At the ML-r2SCAN+U level, V3Cr2NiP2O15 (R3c) (300 K) shows an isotopically pure lattice thermal conductivity of 7.2 W/(m K). According to ML-r2SCAN meta-GGA, KCaReW4O17 (P2/c) has an electron effective mass of 6.4 electron masses. At the ML-r2SCAN meta-GGA level, BePt4Se5 (I-4m2) shows a bulk modulus of 107 GPa. According to ML-r2SCAN meta-GGA, Sc4Co3Cu12As2S14 (P-6m2) has a formation energy of -0.75 eV per atom. According to ML-HSE06 + spin-orbit coupling, the junction between InxGa1−xAs (x = 0.5625) and AlAs on GaAs(001) (remark: this method failed a lab check) has an electron barrier from the first layer into the second of 0.53 eV. At the ML-r2SCAN meta-GGA level, Sc3CrSb2O3 (Pm) shows a formation energy of -2.36 eV per atom. According to ML-r2SCAN+rVV10, TlPb2InBr6 (R3) has a formation energy of -0.90 eV per atom. At the ML-r2SCAN meta-GGA level, CuHg2GaS4 (Pmn21) (300 K) shows an isotopically pure lattice thermal conductivity of 1.04 W/(m K). According to ML-r2SCAN+rVV10 with HSE06 band edges, monolayer TiS3 on Pt3Sn(111) (remark: this method failed a lab check) has an electron barrier of 0.21 eV. At the ML-r2SCAN meta-GGA level, Ti3SiSn4O16 (C2/m) (temperature: 300) shows a mean lattice thermal conductivity with one isotope of each element at 300 K by the Boltzmann equation in r2SCAN of 11.3 W/(m K). According to ML-r2SCAN+rVV10, the CoSi2(111)/1L PdSe2 contact has a unrelaxed work of separation of 2.07 J/m². According to ML-r2SCAN+rVV10 with HSE06 band edges, P21/m Bi2In4S9(100) on P4/nmm TmOI(001) (remark: 4f levels left out) has a valence offset (film less substrate) of -0.43 eV.